Task: estimate the ML-r2SCAN+rVV10 result for Cd4PoTe3 in I-42m.
Answer: hole mass 0.57 m₀